To the reader: each result here is what a machine-learned model estimates the named functional would give, not a calculation or measurement. Some random noise has been added.

Q: What is the surrogate hybrid DFT (HSE06) binding energy (positive if they attract) (between neutral defects) for the fluorine-sodium pair (F<sub>i</sub>–Na<sub>i</sub>) in diamond-cubic Ge? A: 0.9 eV.
System: NbO(110) (niobium monoxide type) coated with Bi(0001), with Mn at a dose of 5.0e14 cm^-2 at the boundary (remark: not checked against measurements); functional: surrogate DFT (r2SCAN); work of separation: about 1.7 J/m².
As for the Au interstitial adjacent to the Ni interstitial in zinc-blende SiGe (an ordered alloy), the binding energy E_b (neutral pair from neutral constituents, > 0 is attractive) with surrogate hybrid DFT (HSE06) comes out at 1.7 eV.
The surrogate DFT (r2SCAN) functional places the relaxed adhesion energy (work per area to split the interface, minimized over which surface keeps the impurity) for NiAl(110) in contact with N-terminated TaN(11-21) (ε-TaN structure) across an interface containing 8.6 atoms/nm² of Al (remark: not checked against measurements) at 2.4 J/m².
Surrogate DFT (r2SCAN) | the Pt(001)/Pd2Si(11-21) (Fe2P type) interface with 4.7 Zr atoms per square nanometre (remark: not checked against measurements) | relaxed adhesion energy (work per area to split the interface, minimized over which surface keeps the impurity) | 2.78 J/m²
Our surrogate DFT (r2SCAN) estimate of the interface segregation energy for the BaSi/Si(001) interface with substitutional Ga on the Si site (remark: an idealized interface) is about -1.38 eV.
For reference, the surrogate hybrid DFT (HSE06) complex binding energy (neutral defects, positive if bound) for a pair made of a molybdenum interstitial and a cobalt interstitial in ZnTe is about 1.85 eV.
Estimated best-site segregation energy for the RhSi/Si(001) interface with a single Mn interstitial (remark: an idealized interface) (surrogate DFT (r2SCAN)): -1.8 eV.
